Crystal  Space group  Method  Remark  Result
orthorhombic RbIn2Bi5S8I2Br4  Amm2, #38  ML-r²SCAN+rVV10  -  hole mass 1.5 m_e
cubic MgAu(110) on trigonal TiSe2(0001)  -  ML-r²SCAN+rVV10  this method failed a lab check  work of separation 0.9 J/m²
trigonal Ag2F(01-11) on top of rhombohedral ZnSnF6(01-12)  -  ML-r²SCAN+rVV10 with HSE06 band edges  this method failed a lab check  electron barrier 0.1 eV
orthorhombic Ba3Cu11  Immm, #71  ML-r2SCAN  without LO-TO splitting  top optical phonon 236 cm⁻¹